Estimates, from a fitted model

ML-estimated atomic volume [Å³]:
Cs2ZrH6 | 18.4
CeAuPb | 27
BaPd | 30
SmSi3Pd5 | 15.8
Cl5N3OS4 | 22
AlCr2H6NS6 | 14.9
RbC | 29
BMg2 | 15.8
C2Ge2Y5 | 21
LaNa3O4Tl2 (space group Pnnm, No. 58) | 17.8
InAgTe2O8 | 13.1
IrNaO2 | 11.1
Ag8Al4S2Se10Ti | 23
Ba5MoO8 | 18.0
Gd2Ge2Tl | 23
CoNaO9P3 | 12.1
CsSr(FeAs)4 | 21
Fe5I6Se2 | 30
AlBa6O12Os2 | 15.7
Ag4O6SbV | 13.8
CCsF3O2Sb | 17.9
Cs2Na1.2Li0.8SiO4 (space group P-1) | 16.8
Ag2NbO3 | 13.9
CaGe2Pd | 19.5
Br2Li11O6Sc | 11.6
OP2Si2 | 18.2
Ag3Bi6Se10I | 27
TmTeF (space group Pnma) | 23
DyK3S7Si2 | 26
SrPd13 | 16.0
Mn3In0.91O0.3C0.7 | 13.0
RbYbP2O7 (space group P21/c) | 15.0